ML-HSE06 predicts that Al4Zn2Ga6Se11S3 (P21) has an estimated electronic band gap of 2.4 eV.
ML-HSE06 predicts that AgNbPd2 (R-3m, No. 166) has an estimated electronic band gap of 0.0 eV.
ML-QSGW gives O7Ra3Zr2 (I4/mmm, No. 139) an estimated electronic band gap of 6.4 eV.
ML-HSE06 gives BaCdF7Sc (Cmcm, No. 63) an estimated electronic band gap of 7.4 eV.
ML-HSE06 gives Co2KO4 (Pmmn, No. 59) an estimated electronic band gap of 2.6 eV.
ML-HSE06 gives La4Lu2S14SnTi2 (Amm2, No. 38) an estimated electronic band gap of 1.3 eV.
ML-HSE06 gives CaMg2NbO8 (Cmmm, No. 65) an estimated electronic band gap of 0.5 eV.
ML-HSE06 gives AgHfS4Tm (P4_122, No. 91) (remark: 4f levels left out) an estimated electronic band gap of 2.0 eV.
ML-HSE06 gives BiK3S8Y3 (R-3m, No. 166) an estimated electronic band gap of 0.0 eV.
ML-HSE06 gives Bi2Li2Na2Sr (R-3m, No. 166) an estimated electronic band gap of 0.9 eV.
ML-GW (G0W0@HSE06) predicts that Ca2H4La (I4/mmm, No. 139) has an estimated electronic band gap of 0.4 eV.
ML-PBE0 gives AcCsF6Sr (I4mm, No. 107) an estimated electronic band gap of 8.7 eV.
ML-GW (G0W0@r2SCAN) predicts that AlS (aluminum monosulfide) (P6_3/mmc, No. 194) has an estimated electronic band gap of 2.8 eV.
ML-HSE06 gives ordered Mg0.5Zn0.5Sb (Pca2_1, No. 29) an estimated electronic band gap of 0.7 eV.
ML-HSE06 predicts that BiO9V3 (Cc, No. 9) has an estimated electronic band gap of 3.9 eV.
ML-HSE06 predicts that C12H17NO3S (P-1, No. 2) has an estimated electronic band gap of 4.8 eV.